Estimates from a network trained on simulations (not first-principles results)

Formula  Space group  Case  Method  Result
Lu2FePt4S10  C2  (13-1) surface, from the bulk band edges  ML-r²SCAN  ionization energy 5.56 eV
TiHfN  P4/nmm  (001) surface  ML-r²SCAN+rVV10  surface energy 2.18 J/m2